Estimated by a model fitted to DFT

Formula	Space group	Case	Theory	Remark	Result
4H-SiC	-	complex of the P-on-C substitution and Y at a site normally held by C at nearest-neighbour separation	ML-predicted HSE06	shallow levels aren't counted	transition level above valence band (+3/+2) 0.39 eV
wurtzite ZnO	-	tin on the zinc site next to titanium on the zinc site	estimated HSE06	-	Fermi-level-dependent binding energy at mid-gap -1.61 eV
diamond cubic Si	Fd-3m	Mg_Si-P_Si pair	surrogate HSE06	-	energy lowering upon pairing, Mg_Si(-2) + P_Si(+1) → Mg_Si–P_Si(-1) 1.49 eV
HfO2	Pca21	interstitial Cu atom paired with a single H interstitial at nearest-neighbour distance	surrogate HSE06	-	binding energy (positive if they attract) (Cu_i(-1) + H_i(-1) → Cu_i–H_i(-2)) 0.39 eV
α-quartz SiO2	-	complex of a potassium atom at an interstitial site and a Li_i interstitial	surrogate HSE06	shallow levels aren't counted	+2/0 charge-state transition energy above the VBM 5.03 eV
zinc-blende InP	-	P_In substitution next to an Y atom occupying an In site	ML-estimated HSE06	-	binding energy of the 0 complex 0.25 eV
anatase TiO2	-	Ta_i in the +2 charge state	ML-predicted HSE06	-	migration enthalpy 1.53 eV
diamond (C)	-	complex of a S atom occupying a C site and a Ni atom at an interstitial site	surrogate HSE06	-	charge-conserving binding energy for S_C(0) + Ni_i(0) → S_C–Ni_i(0) 2.37 eV
α-Al2O3	R-3c	single H interstitial immediately neighbouring an extra Co atom between lattice sites	ML-HSE06	shallow levels aren't counted	thermodynamic +2/0 level above the valence band 4.87 eV
hexagonal La2O3	P-3m1	interstitial Ni beside an extra, interstitial K atom	ML-HSE06	-	binding energy of the +3 complex -0.11 eV
beta-Si3N4	-	nearest-neighbour pair of Mn substituting for Si and Hf substituting for Si	estimated HSE06	-	binding energy of the complex formed via Hf_Si(0) + Mn_Si(+1) → Hf_Si–Mn_Si(+1) 0.24 eV
HfZrO4	Pc	nearest-neighbour configuration of substitutional Zn on the Zr site and substitutional Ba on the Hf site, an ordered alloy	estimated HSE06	shallow levels aren't counted	depth of the 0/-1 level below the CBM 4.3 eV
hexagonal gallium mononitride	-	complex of Ga-site Y and vanadium in an interstitial position	ML-estimated HSE06	-	complex binding energy ((Y<sub>Ga</sub>–vanadium<sub>i</sub>)<sup>+2</sup> formed from Y<sub>Ga</sub><sup>0</sup> + vanadium<sub>i</sub><sup>+2</sup>, isolated defects minus complex) 0.27 eV
BN	P63/mmc	La on interstitial sites, q = +3, hexagonal	ML-estimated r2SCAN	-	rate-limiting migration barrier 1.07 eV
zinc-blende GaAs	-	Si on Ga's site next to Ti on Ga's site	ML-HSE06	shallow levels aren't counted	location of ε(+2/+1) above the valence band edge 0.39 eV
bixbyite In2O3	Ia-3	vacant O site directly beside S on the O sublattice	ML-estimated HSE06	-	equilibrium binding energy at the host's own trapped hole's level -2.74 eV
baddeleyite (ZrO2)	-	Ga_Zr-Na_i pair	ML-HSE06	-	binding energy at E_F = the host's own trapped hole's level 0.39 eV
CaF2	Fm-3m	interstitially diffusing Mo in charge state +3, fluorite-type	estimated r2SCAN	-	migration barrier 2.39 eV
wurtzite AlN	P63mc	As_N-N_i pair	surrogate HSE06	-	binding energy with the Fermi level at the valence band's top 0.75 eV